Machine-learned estimates follow: all values approximate what the named method would give, and none is a calculation or measurement. Some random noise has been added.

For the complex formed when one F atom in an interstitial position joins the vacancy-dopant cluster Be2V in silicon, the surrogate HSE06 neutral-interstitial binding energy is 3.1 eV.
With the surrogate HSE06 functional, the defect-defect binding energy for Cl on the O sublattice with one Te atom in place of a host O atom as its nearest neighbour in rock-salt MgO (remark: all defects neutral) works out to -0.16 eV.
When the 1NN complex of interstitial Ru with the Re-on-Si substitution in silicon is treated with surrogate HSE06, the pair stabilization energy (energy saved by combining two neutral defects into a neutral complex) is about 2.16 eV.
The surrogate HSE06 value of the total neutral-cluster binding energy for a vacancy with one Zn and two Bi on neighbouring lattice sites in silicon is about 5.6 eV.
With the surrogate HSE06 functional, the sequential binding energy (energy with which the preformed neutral cluster holds one further neutral interstitial) for the Ru interstitial held at a cluster of four S substituted next to a vacancy in silicon works out to 1.3 eV.
Note on the S interstitial at the plane of contact between PtSn4 and Si(110) (remark: an idealized interface): segregation energy per dopant atom with surrogate r2SCAN is -2.13 eV.
At the surrogate r2SCAN+rVV10 level, the relaxed separation work for Fe(110) on PtCoO2(11-20) (delafossite structure) with 12.1 Mg atoms per square nanometre between them (remark: this method has passed no lab check, and failed one on pairs that react) is about 3.4 J/m².
Here the binding energy (drop in energy from two distant neutral defects to one neutral pair) for the Sb-on-Si substitution in the first coordination shell of substitutional Ba in Si is given by surrogate HSE06 as 1.73 eV.
If surrogate r2SCAN is used for the Nb(110)/Ru-ended caesium chloride-type RuSi(111) interface with 1.0e15 atoms/cm² of F (remark: not checked against measurements), the resulting film-substrate work of separation (including relaxation, with the impurity remaining on the surface where it is more stable) is 0.23 J/m2.
For the interface between Cu(111) and V2O5(001) (shcherbinaite structure) containing N impurities at 7.3e14 cm⁻² (remark: this method failed a lab check: a work of adhesion's change between two substrates), surrogate r2SCAN+rVV10 gives the relaxed work of adhesion as 0.4 J/m2.
The table lists the surrogate HSE06 defect-defect binding energy for the C-on-Se substitution with As occupying one Mo site as its nearest neighbour in monolayer MoSe2 (remark: all defects neutral) as 1.12 eV.
The surrogate HSE06 prediction for the pair dissociation energy (energy needed to split the neutral pair into isolated neutral defects) of a complex of interstitial Pd and Co at a site normally held by Mo at nearest-neighbour separation in bulk 2H-MoS2 is 1.7 eV.
Next is an extra Li atom between lattice sites trapped by a vacancy decorated with one Ga on adjacent substitutional sites in Si, where surrogate HSE06 puts the incremental binding energy (separate cluster and interstitial minus the combined complex, all neutral) at 1.4 eV.
For an interstitial Nb atom as a nearest neighbour of one Ta atom in an interstitial position in silicon, the pair binding energy (neutral charge states, negative if unbound) expected from surrogate HSE06 is about 1.1 eV.
For one B atom in an interstitial position at the boundary between Si(110) and a film of Hf (remark: an idealized interface), we find the surrogate r2SCAN bulk-to-interface segregation energy to be -4.55 eV.
Based on surrogate HSE06, the binding energy (drop in energy from two distant neutral defects to one neutral pair) for Cu substituting for N and the vanadium interstitial side by side in Si2N2O is estimated at 2.8 eV.
Density functional theory with surrogate HSE06 puts the pair binding strength (energy by which the neutral pair lies below its separate neutral constituents) for a single Co interstitial and an interstitial Co atom on neighbouring sites in SiGe, ordered as zinc blende (the real alloy is random) at about 0.8 eV.
